Output of a DFT surrogate for materials that may not exist:

Hf3Ge(110) [P42/n] contact on MgS(100) [Fm-3m] | ML-r2SCAN+rVV10 with HSE06 band edges (remark: this method failed a lab check) | n-type barrier height: 0.62 eV